Estimates, from a fitted model

Columns: ML-estimated Debye θ [kelvin]; ML-estimated thermal conductivity [W/(m K)]; ML-estimated indentation hardness [GPa]
NaCu3In4O12, 450 3.72 8.8
CrS3Ge, 290 3.58 3.38
NiBe13 (Fm-3c), 1000 70 12.4
ZrSiPd, 440 8.1 7.9
SiNi4As3, 350 19.0 6.4
Sr2.82Ca0.18NiRhO6, 360 2.22 7.8
K2RbI3, 120 1.46 0.104
Mg4Zn6Pt7, 290 88 4.69